formula & space group & theory & bulk modulus B0 [GPa] \\
\hline
CdAl3Sb5 & Pna21 & ML-r²SCAN+rVV10 & 48.6 \\
Tm6Nb2V3Re12Rh5W4 & P3m1 & ML-DFT (r2SCAN) & 235 \\
Ga1 N2 Zr3 & P6_3/mmc, no. 194 & ML-r²SCAN+rVV10 & 185 \\
Al1 Co4 Mn2 P1 & R-3m, no. 166 & ML-r²SCAN+D4 & 217 \\